Output of a DFT surrogate (not first-principles results)

A neutral Zn vacancy in Zn₃SeTe₂ (No. 9) (Zn-rich) was studied in ML-r²SCAN+rVV10, where its formation energy equals 2.7 eV.